FeAs2 in Pnnm, (010) surface, from the bulk band edges by ML-HSE -> valence band maximum below the vacuum level 5.92 eV